Estimates for ideal, clean interfaces

We ran ML-r2SCAN+rVV10 on P21/m MoTe2(001) on R-3m RbYS2(0001) (remark: this method failed a lab check: work of separation) and found that its work of separation (WoS) is 0.27 J/m².
We ran ML-r2SCAN+rVV10 on cubic NbRuSb(110) on cubic Cs₂PtCl₆(110) and found that its work of separation (WoS) is 1.3 J/m².